Estimated by a model fitted to DFT

{"compound": "θ-Al2O3", "system": "K on Al's site next to Ti on Al's site", "method": "ML-predicted HSE06", "remark": "shallow levels aren't counted", "0/-1 transition level relative to the CBM (downward) [eV]": 5.13}
{"compound": "HfO2", "space_group": "P21/c", "system": "vanadium migration by the interstitial mechanism, monoclinic, charge +5", "method": "ML-HSE06", "migration barrier [eV]": 2.17}
{"compound": "4H-SiC", "system": "nearest-neighbor pair of Te in place of one C atom and a Si atom occupying a C site", "method": "estimated HSE06", "remark": "shallow levels aren't counted", "transition level above valence band (+2/0) [eV]": 2.37}
{"compound": "monoclinic ZrO2", "space_group": "P21/c", "system": "C on Zr's site next to In on Zr's site", "method": "ML-predicted HSE06", "binding energy (positive if they attract) (C_Zr(-2) + In_Zr(-1) → C_Zr–In_Zr(-3)) [eV]": 0}